Machine-learning estimates, not calculations

At the surrogate HSE06 level, the gallium vacancy beside calcium substituting for indium in crystalline InGaZnO4, with Ga and Zn ordered in rows shows a binding energy of the pair in charge state -1 of 0.31 eV.